Within ML-r²SCAN, tetragonal Ca3V6Ge2C4N4 (I4/mmm) is found to have a sunlight absorbed by an opaque piece of 51 %.

Within ML-r²SCAN, monoclinic YScSbSe (C2/m) is found to have a sunlight absorbed by an opaque piece of 60 %.